Machine-learning estimates for real and hypothetical materials (not calculations).

MgAs in P-62m; ML-r2SCAN+rVV10; inverse volume compressibility: 60 GPa
Cs3As in Pmn21; ML-r2SCAN+rVV10; inverse volume compressibility: 10 GPa
Rb6Mg3WO3F12 in Ama2; ML-r2SCAN meta-GGA; inverse volume compressibility: 46 GPa
AlAgPd6O8 in Immm; ML-r2SCAN meta-GGA; inverse volume compressibility: 174 GPa